Surrogate-model predictions

{"compound": "β-Si3N4", "space_group": "P63/m", "system": "Li_Si–C_N", "method": "ML-HSE06", "remark": "shallow levels aren't counted", "E(2+/1+) - E_VBM [eV]": 0.74}
{"compound": "bixbyite Y2O3", "system": "Ni_i–As_Y", "method": "estimated HSE06", "remark": "shallow levels aren't counted", "E(0/2−) - E_VBM [eV]": 4.02}
{"compound": "HfO2", "space_group": "Pca21", "system": "C on O's site next to W on Hf's site", "method": "ML-estimated HSE06", "remark": "shallow levels aren't counted", "E(3−/4−) - E_VBM [eV]": 5.36}
{"compound": "O1 Zn1", "system": "Fe_i–Li_Zn", "method": "ML-HSE06", "remark": "shallow levels aren't counted", "E(2+/1+) - E_VBM [eV]": 0.97}